Surrogate-model predictions

Formula & Symmetry & Case & Theory & Remark & Result \\
\hline
o-HfO₂ & Pca2₁, No. 29 & beryllium–tungsten defect pair (Be_Hf–W_Hf) & estimated HSE06 hybrid DFT & - & pairing energy (> 0 is attractive) for (Be_Hf-W_Hf) (q = +3) from Be_Hf (q = +1) + W_Hf (q = +2) 0.35 eV \\
corundum (Al₂O₃) & - & carbon–sulfur defect pair (C_O–S_O) & estimated HSE06 hybrid DFT & shallow levels aren't counted & (3+/2+) charge transition level above the VBM 1.93 eV \\
beta-Ga₂O₃ & - & indium–silicon defect pair (In_Ga–Si_O) & estimated HSE06 hybrid DFT & - & pairing energy (> 0 is attractive) for (In_Ga-Si_O) (q = -2) from In_Ga (q = 0) + Si_O (q = -2) 0.07 eV \\
zinc-blende BN & - & molybdenum–tin defect pair (Mo_B–Sn_B) & surrogate HSE06 hybrid DFT & - & pairing energy (> 0 is attractive) for neutral defects 1.64 eV \\
MgO & - & hafnium–sulfur defect pair (Hf_Mg–S_O) & ML-predicted HSE06 hybrid DFT & - & pairing energy (> 0 is attractive) for (Hf_Mg-S_O) (q = +2) from Hf_Mg (q = +2) + S_O (q = 0) 0.07 eV \\
tetragonal SnO & P4/nmm, No. 129 & Beᵢ migration, q=+2 & estimated HSE06 hybrid DFT & - & migration barrier 0.75 eV \\
zircon (ZrSiO₄) & - & calcium–scandium defect pair (Ca_Zr–Sc_Si) & ML-predicted HSE06 hybrid DFT & - & pairing energy (> 0 is attractive) for neutral defects 0.76 eV \\
4H-SiC & P63mc & Sb on C's site next to a vacancy of C & ML-HSE06 hybrid DFT & - & pairing energy (> 0 is attractive) for (Sb_C-V_C) (q = -1) from Sb_C (q = +1) + V_C (q = -2) 2.81 eV \\
ZnO & - & Pdᵢ migration, q=+2 & estimated HSE06 hybrid DFT & - & migration barrier 1.17 eV \\
Si & - & complex of lanthanum at a substitutional site and a vanadium interstitial defect & surrogate HSE06 hybrid DFT & - & pairing energy (> 0 is attractive) for Fermi level at the valence band maximum 0.6 eV \\
monoclinic ZrO₂ & P2₁/c, No. 14 & Bᵢ migration, q=+1 & surrogate r2SCAN meta-GGA & - & migration barrier 1.3 eV \\
cubic Y₂O₃ & Ia3̄, No. 206 & silicon–zinc defect pair (Si_Y–Zn_Y) & surrogate HSE06 hybrid DFT & shallow levels aren't counted & (2+/1+) charge transition level above the VBM 0.86 eV \\
rhombohedral perovskite AlLaO₃ & - & aluminum–tin defect pair (Al_La–Sn_La) & ML-predicted HSE06 hybrid DFT & - & pairing energy (> 0 is attractive) for (Al_La-Sn_La) (q = +2) from Al_La (q = +1) + Sn_La (q = +1) 0.18 eV \\
GaN & - & carbon–calcium defect pair (C_N–Ca_Ga) & ML-HSE06 hybrid DFT & - & pairing energy (> 0 is attractive) for (C_N-Ca_Ga) (q = -1) from C_N (q = 0) + Ca_Ga (q = -1) 0.41 eV \\
ZrHfO₄ & Pc, No. 7 & arsenic–silicon defect pair (As_Hf–Si_Zr), modeled as an ordered alloy & estimated HSE06 hybrid DFT & - & pairing energy (> 0 is attractive) for Fermi level at the host's own trapped hole's level 0.47 eV \\
hexagonal La₂O₃ & - & aluminum–tin defect pair (Al_La–Sn_La) & ML-predicted HSE06 hybrid DFT & shallow levels aren't counted & (1+/1-) charge transition level above the VBM 3.62 eV \\